## Br3PTe6 (space group I2_13, #199)
ML-r²SCAN and r²SCAN+rVV10 results
static dielectric constant κ: 19.8

## Fm-3m InTe(100) on F-43m BeSe(110)
ML-r²SCAN+rVV10 results
remark: this method failed a lab check
work of separation per unit area: 0.24 J/m2

## CdTe (100)/MgSiAs2 (001) heterojunction, coincidence cell 2
ML-r²SCAN+rVV10 with HSE06 band edges results
valence band step from MgSiAs2 to CdTe: -0.03 eV

## Al5Ga5Bi3As2Se20 (space group P4/nnc), (100) surface
an ML model of the study of adsorption in HSE06+D4 (starting from r²SCAN+rVV10's structures) results
CO adsorption energy (HSE06+D4): -0.38 eV

## amorphous Zr17Te70Ge13
ML-r²SCAN+rVV10 results
remark: a learned potential made the glass
energy of formation ΔE_f: -0.20 eV per atom

## O3Pd9Sr4Te2Zn2 (space group C2/m, #12)
ML-HSEsol results
estimated energy gap: 0.00 eV

## Pd2Pt4Rh (space group R-3m, #166)
ML-DFT-r2SCAN results
estimated energy gap: 0.00 eV

## La2PtN2 (space group Amm2)
ML-DFT-HSE06 results
estimated energy gap: 0.00 eV

## BaCr9Sn2Sr7 (space group P4/nmm, #129)
ML-DFT-r2SCAN results
plasma frequency ω_p: 1.64 eV

## NdMg2 (111) on top of cubic C (111)
ML-r²SCAN+rVV10 results
remark: this method failed a lab check
work of separation per unit area: 4.73 J/m2

## Ga3GeLaPdRh (space group C2/m, #12)
ML-DFT-r2SCAN results
modulus of rigidity (G): 41.3 GPa

## BaSi contact on AlGaN2 (0001)
ML-r²SCAN with HSE06 band edges results
remark: this method failed a lab check
electron injection barrier: 0.66 eV

## Al2CoRh2ScTi2 (space group P-4m2, #115)
ML-DFT-r2SCAN results
bulk modulus B: 162 GPa

## ZnO/Al0.6875Ga0.3125N on GaN(0001)
ML-HSE06 with spin–orbit coupling results
remark: this method failed a lab check
valence band step from Al0.6875Ga0.3125N to ZnO: 0.50 eV

## non-crystalline molybdenum-zirconium-tantalum-selenium (68 at.% Mo, 19 at.% Zr, 4 at.% Ta and 9 at.% Se)
ML-DFT-r2SCAN results
remark: a learned potential made the glass
energy of formation ΔE_f: 0.06 eV per atom

## non-crystalline La15.2Al13.3Si9.5O61.9
ML-DFT-r2SCAN results
remark: a learned potential made the glass
estimated band gap E_g including band-tail states: 4.34 eV

## Ga3Mn2Pt8SiTi2 (space group P4mm, #99)
ML-DFT-r2SCAN results
estimated energy gap: 0.00 eV

## Al2LiNaTe4 (space group Pc, #7)
ML-r²SCAN and r²SCAN+rVV10 results
high-frequency dielectric constant: 5.30

## amorphous Ge60Al21Ta19 oxynitride with 32% N
an ML model of a learned potential results
mass density: 4.70 g/cm3

## CuPdSc2 (space group R3m, #160)
ML-r²SCAN+rVV10 results
plasma frequency ω_p: 4.19 eV

## Mo (110) on a rock salt-type KBr (001) substrate
ML-r²SCAN+rVV10 with HSE06 band edges results
electron injection barrier: 1.59 eV

## Ag2Ba6Nb (space group Immm, #71)
ML-DFT-r2SCAN results
estimated energy gap: 0.00 eV

## Al4Nb (space group R3m, #160)
ML-DFT-r2SCAN results
bulk modulus B: 115 GPa

## Al6Fe3Bi4Ru3 (space group P-1)
ML-DFT-r2SCAN results
bulk modulus B: 76 GPa

## In0.4375Al0.125Ga0.4375As–In0.25Al0.625Ga0.125As heterointerface, pseudomorphic on In0.625Al0.375P(001)
ML-HSE06 with spin–orbit coupling results
remark: this method failed a lab check
valence band step from In0.25Al0.625Ga0.125As to In0.4375Al0.125Ga0.4375As: 0.33 eV

## Zr2CoZn (space group Amm2), (001) surface
ML-DFT-r2SCAN results
WF: 3.55 eV

## Al3Sc (111) on a molybdite-type MoO3 (100) substrate
ML-r²SCAN+rVV10 with HSE06 band edges results
electron injection barrier: 0.31 eV

## Ge2HfO16ThZr4 (1 0 -2) surface (space group P2, #3)
ML-DFT-r2SCAN results
valence band maximum below the vacuum level: 6.99 eV

## BPO4 (space group P3121), P and B on each other's sites, charge: 0
ML-DFT-r2SCAN results
antisite pair formation energy (nearby sites): 3.64 eV

## Al (space group P63/mmc), dilute Sr solute
ML-DFT-r2SCAN results
E_sol relative to the pure solute element: 1.43 eV

## CdMg2N2 (space group C2/m, #12)
ML-DFT-r2SCAN results
high-frequency dielectric constant: 6.37

## KLuS2 (10-14)/PbS (111) heterojunction
ML-r²SCAN+rVV10 with HSE06 band edges results
valence band step from PbS to KLuS2: -1.42 eV